Estimated by a model fitted to DFT

crystal	method	work of separation [J/m²]
LaTaO4(001)/SrMg2Bi2(10-11) interface	ML-predicted r2SCAN+rVV10	1
RbPrSe2(10-14)/KHgF3(110) interface	ML-predicted r2SCAN+rVV10	1.2